Machine-learning estimates, not calculations

Fm-3m ScN(100) on I4/mmm K2MgH4(001) / surrogate r2SCAN+rVV10 / work of separation: 0.36 J/m²
Cmc21 MoP2(021) on Cmmm Ta5B6(010) / surrogate r2SCAN+rVV10 / work of separation: 3.93 J/m²
rock-salt TmN(100) grown on trigonal BaMg₂Sb₂(101̄1) / surrogate r2SCAN+rVV10 / work of separation: 0.68 J/m²
cubic PbS(100) grown on trigonal CaO₂H₂(0001) / surrogate r2SCAN+rVV10 / work of separation: 0.33 J/m²
orthorhombic SrSn(111) grown on hexagonal Mo₂GaC(0001) / surrogate r2SCAN+rVV10 / work of separation: 2.67 J/m²
hexagonal Hf₂S(0001) grown on hexagonal Hf₅Si₃(0001) / surrogate r2SCAN+rVV10 / work of separation: 3.64 J/m²
CsCl-type YbIn(100) grown on tetragonal TaO₂(110) / surrogate r2SCAN+rVV10 / work of separation: 2.07 J/m²
Fm-3m Pt(110) on P2/c InNbO4(010) / surrogate r2SCAN+rVV10 (remark: this method failed a lab check: work of separation) / work of separation: 1.48 J/m²
I4/mmm In(001) on Pnma Sb2Se3(100) / surrogate r2SCAN+rVV10 (remark: this method failed a lab check: work of separation) / work of separation: 0.37 J/m²
CuZn(110) bonded to TiN(001) / surrogate r2SCAN+rVV10 (remark: this method has passed no lab check, and failed one on pairs that react) / work of separation: 1.65 J/m²
Fd-3m HfW2(111) on Pm-3m HfIr3(111) / surrogate r2SCAN+rVV10 / work of separation: 6.07 J/m²
orthorhombic PdGe(011) grown on α-Ta(110) / surrogate r2SCAN+rVV10 / work of separation: 3.51 J/m²
hexagonal Re(0001) grown on hexagonal WC(101̄0) / surrogate r2SCAN+rVV10 / work of separation: 5.66 J/m²
monoclinic Ga₄GeO₈(201̄) grown on orthorhombic OsP₂(010) / surrogate r2SCAN+rVV10 / work of separation: 1.06 J/m²
P63/mmc Mg(0001) on Fm-3m K2SiF6(111) / surrogate r2SCAN+rVV10 (remark: this method failed a lab check: work of separation) / work of separation: 0.06 J/m²
L21 Co₂FeAl(110) grown on orthorhombic ZrPtGe(001) / surrogate r2SCAN+rVV10 / work of separation: 3.59 J/m²
I4/mcm Zr2Ni(211) on P-6m2 TaN(10-10) / surrogate r2SCAN+rVV10 / work of separation: 3.84 J/m²
hcp Os(101̄0) grown on hexagonal Hf₂S(0001) / surrogate r2SCAN+rVV10 / work of separation: 5.57 J/m²
Cmcm TiSi2(021) on I4/mmm MoSi2(001) / surrogate r2SCAN+rVV10 / work of separation: 2.51 J/m²
cubic FeNi₃(111) grown on rhombohedral CaCN₂(112̄0) / surrogate r2SCAN+rVV10 (remark: this method failed a lab check: work of separation) / work of separation: 0.92 J/m²
orthorhombic TiGe₂(010) grown on cubic BN(100) / surrogate r2SCAN+rVV10 (remark: this method failed a lab check: work of separation) / work of separation: 2.37 J/m²
cubic LaRh₂(110) grown on fluorite-type PtIn₂(110) / surrogate r2SCAN+rVV10 / work of separation: 2.49 J/m²
half-Heusler TaRuSb(110) grown on tetragonal InGaSb₂(100) [zincblende (110)] / surrogate r2SCAN+rVV10 / work of separation: 2.32 J/m²
Fm-3m HfB12(111) on R-3c LaAlO3(10-11) / surrogate r2SCAN+rVV10 (remark: this method failed a lab check: work of separation) / work of separation: 1.59 J/m²
rock-salt PaN(111) grown on cubic TiW(110) [bcc (110)] / surrogate r2SCAN+rVV10 / work of separation: 3.79 J/m²
rock-salt LiF(100) grown on cubic ScPtSb(100) / surrogate r2SCAN+rVV10 / work of separation: 0.36 J/m²
P63/mmc Tl(0001) on Pm-3m HoRh(111) / surrogate r2SCAN+rVV10 / work of separation: 2.09 J/m²
L10 NbIr(110) grown on cubic SrPd₂(100) / surrogate r2SCAN+rVV10 / work of separation: 3.54 J/m²
I4/mcm Hf2Si(001) on Immm Nb3B4(001) / surrogate r2SCAN+rVV10 / work of separation: 4.85 J/m²
cubic Ir(111) grown on hexagonal Hf₃Al₃C₅(0001) / surrogate r2SCAN+rVV10 / work of separation: 4.55 J/m²
cubic ScAl₃(110) grown on cubic Ta₃Al₂C(110) / surrogate r2SCAN+rVV10 / work of separation: 3.11 J/m²
β-Ta₂N(0001) grown on cubic BaO(100) / surrogate r2SCAN+rVV10 (remark: this method failed a lab check: work of separation) / work of separation: 1.61 J/m²